Machine-learning estimates, not calculations

crystal  functional  remark  W_sep [J m-2]
TaSe3(001) [P21/m] deposited on PbF2(110) [Fm-3m]  estimated r2SCAN+rVV10  this method failed a lab check: work of separation  0.26
ZnSnP2(100) [I-42d] deposited on BaWO4(001) [I41/a]  estimated r2SCAN+rVV10  -  0.41
Hf2S(0001) [P63/mmc] deposited on K2PdCl6(111) [Fm-3m]  estimated r2SCAN+rVV10  this method failed a lab check: work of separation  3.3
ScAlN2(010) [Pmc21] [wurtzite (10-10)] deposited on ScPO4(110) [I41/amd]  estimated r2SCAN+rVV10  -  1.1